Estimates, from a fitted model

Columns: ML-estimated band gap [eV]; ML-estimated static relative permittivity
Sn6Be2Mn3Mg4P14 0.9 20.2
ReSO 1.3 17.4
Cs0.4Rb1.6PdI6 1.1 8.5
NaNdOS 4.0 13.5
V0.6Nb0.4KS2 1.0 10.8
CdS0.92Se0.08 2.3 9.1
Co2O2.94S0.06 1.5 12.9
ZnBeSe2 3.7 8.4
ZnO0.92S0.08 3.0 8.5
Na2S0.3Se0.7 2.1 7.4
K4Sb2PdCl12 1.8 10.4
AlLiS2 4.8 6.7
Zn0.3Ba1.512H2.618Br 3.5 9.9
Sr2Mn2Ti4S13 0.74 28.3
Na2Nb4C4S19 2.1 10.3
ScNa3O3 4.4 9.9
Tb0.8Lu0.2TaO4 4.8 17.5
CaPNS2 3.6 10.7
Ca3S0.3Mo0.7O6 3.3 13.4
Zr0.96Sr0.04O2 5.5 24.9
Cd3Cl2Se2 2.6 11.0
tetragonal Ge0.2Sn0.8O2 (P42/mnm, #136) 3.8 13.3
trigonal HfS1.98Se0.02 (P-3m1, #164) 1.9 25.2
Tl1.8Cs0.2TeS3 1.7 26.5
GaGd3S6 2.8 15.0
NdCdAsO 1.7 25.0
Sm2ZnSe4 1.9 14.5
Dy3Al0.45Ga0.05SiS7 2.6 14.8
Ce13Rb9S24 2.5 11.3
Ag2Ba3Ge2Se8 1.9 13.1
BaCu2Ge0.81Sn0.19Se4 1.8 12.0
Pb0.2Ge0.8Se 0.9 37.8